Surrogate-model predictions

{"formula": "R-3m Sr2NBr(10-14) on Fddd Sc2Te3(001)", "xc": "surrogate r²SCAN+rVV10", "work of separation [J/m²]": 0.76}
{"formula": "tetragonal NbTe₄ (110) covered by cubic LaPt₂ (110)", "xc": "surrogate r²SCAN+rVV10", "work of separation [J/m²]": 1.82}
{"formula": "Cmcm CrB(010) on P-3m1 Ag2F(10-10)", "xc": "surrogate r²SCAN+rVV10", "work of separation [J/m²]": 2.95}
{"formula": "Al(001) on YOF(0001) (rhombohedral oxyfluoride structure)", "xc": "surrogate r²SCAN+rVV10", "remark": "this method failed a lab check: a work of adhesion's change between two substrates", "work of separation [J/m²]": 0.28}
{"formula": "tetragonal BaTiO₃ (100) covered by cubic LiCl (100)", "xc": "surrogate r²SCAN+rVV10", "work of separation [J/m²]": 0.5}
{"formula": "Pm-3m FeRh(110) on P42/mnm RuO2(110)", "xc": "surrogate r²SCAN+rVV10", "work of separation [J/m²]": 3.81}
{"formula": "tetragonal InGaP₂ (100) [zincblende (110)] covered by α-ZnAl₂S₄ (110)", "xc": "surrogate r²SCAN+rVV10", "work of separation [J/m²]": 0.66}
{"formula": "tetragonal MgH₂ (100) covered by tetragonal TiAlN₂ (001) [rock salt (100)]", "xc": "surrogate r²SCAN+rVV10", "remark": "this method failed a lab check: work of separation", "work of separation [J/m²]": 2.03}